Within ML-r2SCAN+rVV10 with HSE06 band edges, the W(110)/β-gallia-type Ga2O3(100) interface is found to have a φBn of 0.3 eV. Within ML-r2SCAN+rVV10 with HSE06 band edges, the Fe(110)/MgWO4(010) interface is found to have a φBn of 0.6 eV.